1. V3Os on amorphous Al2O3: ML-r2SCAN (remark: a learned potential made the glass; this method failed a lab check) metal gate effective work function 4.02 eV
2. La3GaTe2 (space group C2/m): ML-r²SCAN+rVV10 shear modulus 28.0 GPa
3. hexagonal MoTe2(0001)/BaSiO3(001) stack: ML-r²SCAN+rVV10 with HSE06 band edges valence-band offset (MoTe2 minus BaSiO3) 1.65 eV
4. monoclinic Lu2CoCrO6(10-1) surface (space group P21/c), from the bulk band edges: ML-r²SCAN+U VBM depth below vacuum 5.46 eV
5. Sc6Ga2AgW2 (space group Pmn21), (111) surface: ML-r2SCAN workfunction 3.37 eV
6. AlSb/AlxGa1−xSb (x = 0.875), pseudomorphic on GaSb(001): ML-HSE06 + SOC (remark: this method failed a lab check) conduction-band offset (Al0.875Ga0.125Sb minus AlSb) 0.00 eV
7. orthorhombic CaZn(SbO4)(OH) (space group P212121): ML-r2SCAN predicted band gap Eg 2.62 eV
8. cubic Sr4Ir7O6 (space group Im-3m): ML-r2SCAN formation enthalpy -1.29 eV atom⁻¹